Machine-learning estimates, not calculations

## 4H-SiC in P63mc, extra F atom between lattice sites adjacent to one Cu atom in place of a host C atom
surrogate HSE06 results
binding energy at E_F = mid-gap: 1.09 eV